None of the values below was calculated or measured; each is a machine-learned estimate of what the named method would yield. Some random noise has been added.

The relaxed interfacial work of separation obtained with ML-estimated DFT-r2SCAN for the silver (111)/alumina (0001) (corundum type) stack with sulfur at a coverage of 0.42 ML between the layers (remark: not checked against measurements) is about 0.6 J m-2.
Modelling interstitial nickel sitting between the rhenium monosilicide film and the silicon (111) surface (remark: an idealized interface) with ML-estimated DFT-r2SCAN, one finds that the minimum segregation energy (interface minus semiconductor interior, at the most favourable site) is -1.5 eV.
Question: For substitutional nitrogen on the Ge site in the interfacial region of a-TiO2/germanium (001) (remark: an idealized interface; a learned potential made the glass), what is the interfacial segregation energy (energy at the preferred interface site, taking the semiconductor interior as zero) in ML-estimated DFT-r2SCAN? Answer: -1.02 eV.
ML-estimated DFT-HSE06 predicts the binding energy (positive if they attract) (between neutral defects) for a copper interstitial defect complexed with a manganese interstitial defect in gallium monoarsenide (GaAs) to be 0.8 eV.
Next is the iridium (111)/A-type sesquioxide-type lanthanum oxide (0001) interface with sulfur at a dose of 1.1e15 cm^-2 (remark: this method failed a lab check: a work of adhesion's change between two substrates), where ML-estimated r2SCAN+rVV10 puts the work of separation after relaxation at 0.7 J m-2.
System: the tungsten (110)/TaN-terminated ε-Fe2N-type ditantalum nitride (10-11) interface after the addition of sulfur at an areal density of 10.6 nm^-2 (remark: not checked against measurements); functional: ML-estimated DFT-r2SCAN; relaxed separation work: about 1.2 J m-2.
System: selenium replacing arsenic complexed with tin replacing boron (Se_As–Sn_B) in cubic BAs; functional: ML-estimated DFT-HSE06; E_bind (positive if bound) for neutral defects: about 0.6 eV.
The binding energy E$_{b}$ for neutral defects (> 0 is attractive) for the Cd$_{\mathrm{Be}}$–Ni$_{\mathrm{i}}$ complex in wurtzite beryllia (P6$_{3}$mc), according to ML-estimated DFT-HSE06, is 0.5 eV.
For one iron atom in an interstitial position at the buried interface of hafnium nitride-covered silicon (001) (remark: an idealized interface), ML-estimated DFT-r2SCAN gives the solute segregation energy (energy with the dopant at its preferred interface site less that with it in the semiconductor) as -1.9 eV.
Next is a vacancy whose nearest neighbours include one N and one S in Si (silicon) (remark: all defects neutral), where ML-estimated DFT-HSE06 puts the overall binding energy at 5.85 eV.
The ML-estimated DFT-r2SCAN functional places the interfacial segregation energy (energy at the preferred interface site, taking the semiconductor interior as zero) for an interstitial hydrogen atom located at the silicon (001)/osmium boundary (remark: an idealized interface) at -1.8 eV.
Based on ML-estimated DFT-HSE06, the interstitial binding energy (relative to the existing neutral cluster and a distant neutral interstitial, positive if bound) for one sodium atom in an interstitial position bound to a vacancy with one B on neighbouring lattice sites in elemental silicon-I is estimated at 3.0 eV.
Next is Li on Ga's site next to interstitial Cu in zinc-blende GaSb (F-43m), where ML-estimated DFT-HSE06 puts the E_bind (neutral pair from neutral constituents, energy released on pairing) at 1.4 eV.
For one phosphorus atom in place of a host Ge atom where bismuth meets germanium (001) (remark: an idealized interface), ML-estimated DFT-r2SCAN gives the segregation energy (dopant energy at the best interface site minus that inside the semiconductor) as about -0.6 eV.
The ML-estimated DFT-HSE06 prediction for the sequential binding energy (energy with which the preformed neutral cluster holds one further neutral interstitial) of the defect in diamond-cubic Ge made by adding a single palladium interstitial to a cluster of four As substituted next to a vacancy is 2.1 eV.
